A fitted model's guesses for possibly hypothetical materials (not first-principles results):

formula	theory	remark	electron barrier [eV]
orthorhombic CuSe2 (010)/monoclinic Ba2TiO4 (10-1) stack	ML-r2SCAN+rVV10 with HSE06 band edges	this method failed a lab check	3.51
cubic Pt (111)/tetragonal Ba4As2O (001) stack	ML-r2SCAN+rVV10 with HSE06 band edges	this method failed a lab check	0.39
I4/mcm CoSn2(100) on Cccm SrGa2Te4(010)	ML-r2SCAN+rVV10 with HSE06 band edges	this method failed a lab check	0.15
cubic LuS (100)/SnSe (010) [Cmcm] stack	ML-r2SCAN+rVV10 with HSE06 band edges	this method failed a lab check	-0.32
cubic TbHg (100)/rhombohedral GeSb2Te4 (0001) stack	ML-r2SCAN+rVV10 with HSE06 band edges	this method failed a lab check; 4f levels left out	-0.06
P4/mmm CoPt(001) on I4/mmm SrO2(001)	ML-r2SCAN+rVV10 with HSE06 band edges	this method failed a lab check	3.64
hexagonal TaS2 (0001)/orthorhombic RuGa2 (001) stack	ML-r2SCAN+rVV10 with HSE06 band edges	this method failed a lab check	0.67
cubic ScPd3 (110)/monoclinic Ga2O3 (100) stack	ML-r2SCAN+rVV10 with HSE06 band edges	this method failed a lab check	0.18
hexagonal Zr (10-10)/orthorhombic Al4CO4 (010) stack	ML-r2SCAN+rVV10 with HSE06 band edges	this method failed a lab check	1.37
tetragonal Nb3B2 (100)/rhombohedral GeTe (11-20) stack	ML-r2SCAN+rVV10 with HSE06 band edges	this method failed a lab check	0.58
cubic TiIr3 (100)/orthorhombic Sr3Sn2O7 (100) stack	ML-r2SCAN+rVV10 with HSE06 band edges	this method failed a lab check	-0.09
cubic LiGa (111)/tetragonal TbPO4 (100) stack	ML-r2SCAN+rVV10 with HSE06 band edges	this method failed a lab check; 4f levels left out	2.58
cubic Ti3AlN (100)/cubic PbS (100) stack	ML-r2SCAN+rVV10 with HSE06 band edges	this method failed a lab check	-0.18
Fm-3m NbC(100) on Fm-3m SrF2(111)	ML-r2SCAN+rVV10 with HSE06 band edges	this method failed a lab check	2.42
cubic LiGa (110)/cubic PbPo (111) stack	ML-r2SCAN+rVV10 with HSE06 band edges	this method failed a lab check	-0.33
I-4 Ni3P(110) on I41/a BaMoO4(001)	ML-r2SCAN+rVV10 with HSE06 band edges	this method failed a lab check	1.27